Estimates from a network trained on simulations (not first-principles results)

formula & symmetry & method & effective mass of electrons [m_0] \\
\hline
hexagonal BaCu₂GeO₄ & #176 & ML-r²SCAN & 0.54 \\
monoclinic Na₃ThI₂Br₆ & #12 & ML-r²SCAN+U & 8.4 \\
tetragonal Ag₂BeGeO₄ & #82 & ML-HSE06 with spin-orbit coupling where it matters & 0.36 \\
monoclinic SrCuNiF₆ & #5 & ML-r²SCAN+U & 31 \\
tetragonal CaSm₂Al₂O₇ & #139 & ML-r²SCAN & 0.63 \\
tetragonal Cs₃Sn₂Br₇ & #139 & ML-r²SCAN+rVV10 & 0.249 \\
rhombohedral Cs₂Pb(IO₃)₂ & #166 & ML-r²SCAN & 0.79 \\
Ce7TiO12 & P1 & ML-r²SCAN+U & 4.6 \\